Estimates for ideal, clean interfaces

Q: What does estimated r²SCAN+rVV10 give for P63/mmc Ti2AlC(0001) on R3m KBrO3(11-20) (remark: this method failed a lab check: work of separation)?
A: The work of interfacial separation is 8.2 J/m^2.

Q: What does estimated r²SCAN+rVV10 give for I41md NbP(103) on Fd-3m LiGa(111)?
A: The work of interfacial separation is 1.36 J/m^2.

Q: What does estimated r²SCAN+rVV10 give for P4/mbm Mo3B2(100) on P63/mmc K3Sb(10-10) (remark: this method failed a lab check: work of separation)?
A: The work of interfacial separation is 1.14 J/m^2.

Q: What does estimated r²SCAN+rVV10 give for Fm-3m Cu(100) on P21/c ZnAs2(010) (remark: this method failed a lab check: work of separation)?
A: The work of interfacial separation is 1.47 J/m^2.

Q: What does estimated r²SCAN+rVV10 give for I4/mmm K2HgO2(001) on I-42d CaGeN2(001)?
A: The work of interfacial separation is 0.83 J/m^2.

Q: What does estimated r²SCAN+rVV10 give for I4/mcm Fe2B(001) on Fm-3m K2PtCl6(100) (remark: this method failed a lab check: work of separation)?
A: The work of interfacial separation is 0.44 J/m^2.

Q: What does estimated r²SCAN+rVV10 give for Fm-3m SrS(100) on Fm-3m AgBr(100)?
A: The work of interfacial separation is 0.97 J/m^2.

Task: estimate the estimated r²SCAN+rVV10 result for Pbcn FeAl3Si2(001) on Fm-3m ScS(100).
Answer: work of interfacial separation 1.43 J/m^2